Surrogate-model predictions

formula, symmetry, system, method, remark, result
germanium-I, -, fluorine interstitial next to the nitrogen interstitial, ML-estimated hybrid DFT (HSE06), -, E_b (isolated defects minus complex) for Fᵢ (q = -1) + Nᵢ (q = +1) → (Fᵢ-Nᵢ) (q = 0) 1.32 eV
m-zirconia, -, sulfur atom occupying an oxygen lattice site next to a silicon atom occupying a zirconium lattice site, ML-predicted hybrid DFT (HSE06), shallow levels aren't counted, charge-state transition level (2+/0) referenced to the VBM 2.08 eV
ZnSe, F-43m, "Re migration by the vacancy mechanism, zinc-blende, on Zn's site, paired with a vacancy of Zn, charge +1", estimated DFT (r2SCAN), -, migration barrier 1.95 eV
2H-tungsten diselenide, -, silicon atom occupying a selenium lattice site next to the hydrogen interstitial, surrogate hybrid DFT (HSE06), shallow levels aren't counted, charge-state transition level (+/-) under the CBM 1.26 eV
SiC, P63mc, "Ni migration by the vacancy mechanism, 4H, on C's site, paired with a vacancy of C, charge -2", ML-hybrid DFT (HSE06), -, migration barrier 4.13 eV
bixbyite indium oxide, -, molybdenum atom occupying an indium lattice site next to a tantalum atom occupying an indium lattice site, ML-hybrid DFT (HSE06), -, E_b (isolated defects minus complex) for neutral defects -0.57 eV
zinc-blende gallium arsenide, F4̄3m, titanium atom occupying a gallium lattice site next to a vacant gallium site, ML-estimated hybrid DFT (HSE06), shallow levels aren't counted, charge-state transition level (2-/3-) referenced to the VBM 1.33 eV
monoclinic gallium oxide, -, iodine atom occupying an oxygen lattice site next to a vacant gallium site, ML-hybrid DFT (HSE06), -, E_b (isolated defects minus complex) for E_F = E_v + E_g/2 3.81 eV
rutile SnO2, P42/mnm, B on Sn's site next to Cu on Sn's site, ML-predicted hybrid DFT (HSE06), -, E_b (isolated defects minus complex) for B_Sn (q = 0) + Cu_Sn (q = +1) → (B_Sn-Cu_Sn) (q = +1) 1.35 eV
ferroelectric orthorhombic hafnium oxide, -, lutetium atom occupying a hafnium lattice site next to a tantalum atom occupying a hafnium lattice site, estimated hybrid DFT (HSE06), -, E_b (isolated defects minus complex) for Lu_Hf (q = 0) + Ta_Hf (q = +1) → (Lu_Hf-Ta_Hf) (q = +1) 0.11 eV
tetragonal strontium titanate, I4/mcm, "Alᵢ diffusion, triply positive", ML-estimated DFT (r2SCAN), -, migration barrier 0.82 eV
rutile titanium dioxide, -, barium atom occupying a titanium lattice site next to a germanium atom occupying a titanium lattice site, surrogate hybrid DFT (HSE06), -, E_b (isolated defects minus complex) for Ba_Ti (q = +1) + Ge_Ti (q = 0) → (Ba_Ti-Ge_Ti) (q = +1) 0.35 eV
ordered Hf₀.₅Zr₀.₅O₂, Pc, "strontium atom occupying a hafnium lattice site next to a tungsten atom occupying a hafnium lattice site, an ordered alloy", estimated hybrid DFT (HSE06), shallow levels aren't counted, charge-state transition level (-/2-) referenced to the VBM 3.86 eV
theta-alumina, -, rhenium atom occupying an aluminum lattice site next to a vacant aluminum site, estimated hybrid DFT (HSE06), shallow levels aren't counted, charge-state transition level (2-/3-) referenced to the VBM 5.43 eV
diamond cubic silicon, -, fluorine interstitial next to the vanadium interstitial, ML-predicted hybrid DFT (HSE06), -, E_b (isolated defects minus complex) for Fᵢ (q = +1) + vanadiumᵢ (q = 0) → (Fᵢ-vanadiumᵢ) (q = +1) 1.35 eV
C, Fd-3m, Cl on C's site next to In on C's site, ML-estimated hybrid DFT (HSE06), -, "E_b (isolated defects minus complex) for p-type limit, E_F = E_v 2.68 eV"
cuprite cuprous oxide, -, bromine atom occupying an oxygen lattice site next to the carbon interstitial, surrogate hybrid DFT (HSE06), -, "E_b (isolated defects minus complex) for p-type limit, E_F = E_v -0.67 eV"
orthorhombic yttrium fluoride, Pnma, "Bᵢ diffusion, singly negative", surrogate DFT (r2SCAN), -, migration barrier 1.23 eV
zinc-blende InP, F-43m, O on P's site next to Y on In's site, estimated hybrid DFT (HSE06), -, "E_b (isolated defects minus complex) for p-type limit, E_F = E_v 0.6 eV"
fluorite calcium fluoride, -, gallium atom occupying a calcium lattice site next to an indium atom occupying a calcium lattice site, surrogate hybrid DFT (HSE06), shallow levels aren't counted, charge-state transition level (2+/0) referenced to the VBM 6.73 eV
quartz (silica), P3₂21, germanium atom occupying a silicon lattice site next to a strontium atom occupying a silicon lattice site, ML-estimated hybrid DFT (HSE06), -, E_b (isolated defects minus complex) for Ge_Si (q = 0) + Sr_Si (q = +1) → (Ge_Si-Sr_Si) (q = +1) 0.42 eV
zincite (zinc oxide), -, bromine atom occupying an oxygen lattice site next to a native zinc interstitial, ML-hybrid DFT (HSE06), -, E_b (isolated defects minus complex) for neutral defects -0.61 eV
2H-tungsten disulfide, -, potassium atom occupying a tungsten lattice site next to a tantalum atom occupying a tungsten lattice site, ML-hybrid DFT (HSE06), -, E_b (isolated defects minus complex) for E_F = E_v + E_g/2 -0.08 eV
BN, F-43m, P on B's site next to P on B's site, ML-hybrid DFT (HSE06), shallow levels aren't counted, charge-state transition level (2+/0) referenced to the VBM 4.17 eV
wurtzite AlN, P63mc, Mn on Al's site next to Nb on Al's site, ML-hybrid DFT (HSE06), -, E_b (isolated defects minus complex) for Mn_Al (q = 0) + Nb_Al (q = +2) → (Mn_Al-Nb_Al) (q = +2) 0.21 eV
beta-Si3N4, P63/m, Al on Si's site next to interstitial Na, ML-estimated hybrid DFT (HSE06), shallow levels aren't counted, charge-state transition level (+/0) referenced to the VBM 0.02 eV
α-quartz GeO2, P3121, Al on Ge's site next to interstitial Cl, ML-predicted hybrid DFT (HSE06), -, E_b (isolated defects minus complex) for neutral defects 3.54 eV
cubic scandium oxide, Ia3̄, chlorine atom occupying an oxygen lattice site next to a tungsten atom occupying a scandium lattice site, estimated hybrid DFT (HSE06), shallow levels aren't counted, charge-state transition level (4+/3+) referenced to the VBM 2.11 eV
wurtzite gallium nitride, P6₃mc, strontium atom occupying a gallium lattice site next to a native gallium interstitial, estimated hybrid DFT (HSE06), -, E_b (isolated defects minus complex) for Sr_Ga (q = -1) + Gaᵢ (q = +3) → (Sr_Ga-Gaᵢ) (q = +2) 2.83 eV
zinc-blende ZnS, F4̄3m, copper atom occupying a zinc lattice site next to the hydrogen interstitial, ML-hybrid DFT (HSE06), -, E_b (isolated defects minus complex) for neutral defects 3.04 eV
2H-molybdenum disulfide, P6₃/mmc, gallium atom occupying a molybdenum lattice site next to an oxygen atom occupying a sulfur lattice site, surrogate hybrid DFT (HSE06), shallow levels aren't counted, charge-state transition level (2-/3-) referenced to the VBM 1.11 eV
periclase (magnesium oxide), -, indium atom occupying a magnesium lattice site next to an yttrium atom occupying a magnesium lattice site, estimated hybrid DFT (HSE06), -, E_b (isolated defects minus complex) for In_Mg (q = 0) + Y_Mg (q = 0) + e⁻ → (In_Mg-Y_Mg) (q = -1) 0.62 eV